Machine-learning estimates, not calculations

Crystal  Functional  Remark  Result
Rh(111) on YSi(010) (CrB structure)  surrogate r²SCAN+rVV10  this method has passed no lab check, and failed one on pairs that react  ideal work of separation (W_sep) 3.48 J/m^2
P4/mmm MnAl(001) on I4/mcm Co2B(101)  surrogate r²SCAN+rVV10  -  separation work 4.37 J/m^2